Approximate values from a learned model for real and hypothetical materials:

Crystal; Space group; Theory; Estimated bandgap energy [eV]
monoclinic Ba16Be16OTe31; No. 5; ML-HSEsol; 2.3